Machine-learning estimates, not calculations

According to ML-predicted r2SCAN+rVV10, cubic Ge(110) on top of cubic CoCr₂O₄(110) has a work of interfacial separation of 1.59 J/m^2.

At the ML-predicted r2SCAN+rVV10 level, tetragonal BaO₂(001) on top of orthorhombic La₂TiO₅(001) shows a work of interfacial separation of 1.14 J/m^2.

According to ML-predicted r2SCAN+rVV10, tetragonal PdHg(111) on top of orthorhombic Ag₃Sn(100) has a work of interfacial separation of 2.09 J/m^2.

At the ML-predicted r2SCAN+rVV10 level, Co(0001)/C49-structured TiSi₂(111) (remark: this method has passed no lab check, and failed one on pairs that react) shows a work of separation (WoS) of 3.88 J/m^2.

At the ML-predicted r2SCAN+rVV10 level, P4/mmm FePt(100) on F-43m GaP(100) (remark: this method failed a lab check: work of separation) shows a work of interfacial separation of 2.71 J/m^2.

At the ML-predicted r2SCAN+rVV10 level, hexagonal PdTe(101̄1) on top of rhombohedral AgScO₂(011̄2) (remark: this method failed a lab check: work of separation) shows a work of interfacial separation of 0.61 J/m^2.

According to ML-predicted r2SCAN+rVV10, P212121 Ag2SiO3(001) on Pnma PbBi2S4(001) has a work of interfacial separation of 1.06 J/m^2.

According to ML-predicted r2SCAN+rVV10, bcc Nb(100) on top of α-Th(111) has a work of interfacial separation of 3.21 J/m^2.

At the ML-predicted r2SCAN+rVV10 level, scheelite CaWO₄(001) on top of orthorhombic CaTiO₃(010) shows a work of interfacial separation of 1.5 J/m^2.

At the ML-predicted r2SCAN+rVV10 level, Pb(111)/TiC(110) (remark: this method has passed no lab check, and failed one on pairs that react) shows a work of separation (WoS) of 2.02 J/m^2.

At the ML-predicted r2SCAN+rVV10 level, rhombohedral BiI₃(0001) on top of trigonal SrMg₂Bi₂(0001) shows a work of interfacial separation of 0.25 J/m^2.

At the ML-predicted r2SCAN+rVV10 level, Fm-3m Pt(100) on Fm-3m Ir2P(111) shows a work of interfacial separation of 4.05 J/m^2.

According to ML-predicted r2SCAN+rVV10, CsCl-type HoHg(110) on top of hcp Os(0001) has a work of interfacial separation of 3.42 J/m^2.

According to ML-predicted r2SCAN+rVV10, rhombohedral Sb(011̄5) on top of tetragonal TiGa₃(001) has a work of interfacial separation of 1.51 J/m^2.

According to ML-predicted r2SCAN+rVV10, P63mc MoN(11-20) on P63/mmc K3As(0001) (remark: this method failed a lab check: work of separation) has a work of interfacial separation of 1.51 J/m^2.

According to ML-predicted r2SCAN+rVV10, Hf(0001) on IrO2(110) (rutile structure) (remark: this method has passed no lab check, and failed one on pairs that react) has a work of separation (WoS) of 5.67 J/m^2.